Estimated by a model fitted to DFT

| Formula | Theory | Ideal work of separation (W_sep) [J m-2] |
|---|---|---|
| bcc Na(110)/rhombohedral SrSn2As2(0001) junction | estimated r²SCAN+rVV10 | 0.59 |